Machine-learning estimates for possibly hypothetical materials (not first-principles results)

Al$_3$Ti$_2$ (I4/mmm, No. 139) by ML-r2SCAN meta-GGA → shear modulus 78 GPa
NbH$_2$ deposited on AlP(110) by ML-r2SCAN meta-GGA → interface energy 1.08 J/m²
B$_2$ScN$_3$ (P$\bar{3}$m1, No. 164), (10$\bar{1}$1) slab, from the bulk band edges by ML-r2SCAN meta-GGA → ionization potential 5.33 eV
MnSiCl$_6$ (R$\bar{3}$, No. 148), (10$\bar{1}$4) slab, from the bulk band edges by ML-HSE06 hybrid DFT → ionization potential 8.04 eV